1. AuY on an a-HfO2 substrate: ML-r2SCAN meta-GGA (remark: a learned potential made the glass; this method failed a lab check) EWF 3.38 eV
2. AlAu on an a-SiO2 substrate: ML-r2SCAN meta-GGA (remark: a learned potential made the glass; this method failed a lab check) EWF 4.17 eV
3. SrCo on amorphous SiO2: ML-r2SCAN meta-GGA (remark: a learned potential made the glass; this method failed a lab check) EWF 2.85 eV
4. RuOs on an a-HfO2 substrate, with 7 O/nm² at the interface: ML-r2SCAN meta-GGA (remark: a learned potential made the glass; this method failed a lab check) EWF 5.47 eV